# Learned estimates of DFT results (not calculations)

Compound & Symmetry & Method & Birefringence in the long-wavelength limit \\
\hline
K2Na2HgPdSe4 & Pc & ML-r²SCAN shifted to the HSE06 gap & 0.5 \\
CuLa$_3$O$_5$ & P2$_1$/m & ML-r²SCAN shifted to the HSE06 gap & 0.05 \\
C$_{11}$H$_{10}$Br$_2$N$_4$ & C2/c & ML-r²SCAN+rVV10 shifted to the HSE06 gap & 0.4 \\
C₁₄H₁₄AgN₂O₄ & P1̄ & ML-r²SCAN+rVV10 shifted to the HSE06 gap & 0.3 \\
CuFe2Ge3(PO4)6 & P1 & ML-r²SCAN+U shifted to the HSE06 gap & 0.027 \\
BaCr$_2$Fe$_3$O$_{14}$P$_2$ & Aea2 & ML-r²SCAN+U shifted to the HSE06 gap & 0.05 \\
C$_{11}$H$_{14}$ClPSr$_3$ & P2$_1$ & ML-r²SCAN+rVV10 shifted to the HSE06 gap & 0.09 \\
Ca$_3$Sb$_2$ (calcium antimonide) & Pnma & ML-r²SCAN+rVV10 shifted to the HSE06 gap & 0.06 \\
C$_5$H$_{12}$AlP & P$\bar{1}$ & ML-r²SCAN+rVV10 shifted to the HSE06 gap & 0.05 \\
Ca$_2$F$_{18}$Zn$_7$ & P$\bar{1}$ & ML-r²SCAN shifted to the HSE06 gap & 0.009 \\
MoO$_6$Se$_2$W$_3$ & P$\bar{6}$m2 & ML-r²SCAN+rVV10 shifted to the HSE06 gap & 0.7 \\
Co$_2$F$_{15}$Pu$_2$ & R32 & ML-r²SCAN+U+rVV10 shifted to the HSE06 gap & 0.07 \\